Approximate values: calculated results with some random noise added.

At the approximate DFT-r2SCAN level, the diffusion barrier in the (1 0 0) plane (upper limit) for V_Zr-mediated Y_Zr diffusion in monoclinic zirconium(IV) oxide (net charge -5) (remark: The guest and the vacancy have formal charges of one sign, so they may repel, and be kept together only by the definition) is about 2.87 eV.
The approximate DFT-r2SCAN data give the 3D migration energy Em (upper bound) for In diffusing interstitially in rutile tin(IV) oxide (triply positive) as 1.62 eV.
If approximate DFT-r2SCAN is used for Na diffusing interstitially in polar orthorhombic hafnium(IV) oxide (singly positive) (remark: 2 of the search's elastic bands or relaxations gave no result, which could hide a lower path), the resulting diffusion barrier in the (0 1 0) plane (upper limit) is about 1.92 eV.
With the approximate DFT-r2SCAN functional, the 3D migration energy Em (upper bound) for H diffusing interstitially in bulk 2H-tungsten(IV) sulfide (singly positive) works out to 0.9 eV.
In this work, the 3D migration energy Em (upper bound) for S migration by the vacancy mechanism in GeO2 (P3121, α-quartz, on O's site, paired with a vacancy of O, charge 0) (remark: The program warned of excitonic_instability at the lowest form or on the highest hop, so an electronic state may not be the lowest; At the highest saddle the closed shell isn't the lowest electronic state) at the approximate DFT-r2SCAN level is about 4.16 eV.
Density functional theory with approximate DFT-r2SCAN puts the 3D migration energy Em (upper bound) for As migration by the vacancy mechanism in AlN (P63mc, wurtzite, on N's site, paired with a vacancy of N, charge +1) at about 5.47 eV.
The table lists the approximate DFT-r2SCAN 3D migration energy Em (upper bound) for Fe diffusing interstitially in rutile tin(IV) oxide (triply positive, unpaired electrons: 5) as 1.74 eV.
For a system consisting of Mn migration by the interstitial mechanism in HfZrO4 (Pc, ordered ferroelectric, charge 0, unpaired electrons: 1) (remark: If the spin changes on the way, to 3 unpaired electrons, the barrier in r2SCAN could be as low as 1.76 eV; If the spin changes on the way, to 3 unpaired electrons, the barrier in HSE06 could be as low as 1.50 eV), the approximate DFT-r2SCAN 3D migration energy Em (upper bound) is about 3.5 eV.
Property: 3D migration energy Em (upper bound); system: Pd migration by the interstitial mechanism in ZrSiO4 (I41/amd, zircon-type, charge +2); approximate DFT-r2SCAN value: 2.68 eV.
For the diffusion barrier in the (1 0 0) plane (upper limit) of V_Zr-mediated Ge_Zr diffusion in monoclinic zirconium(IV) oxide (net charge -4), approximate DFT-r2SCAN yields about 2.98 eV.
